{"compound": "Tl2ZnSnO6", "space_group": "No. 73", "system": "(011)-oriented surface", "method": "ML-r2SCAN", "ionization energy [eV]": 6.48}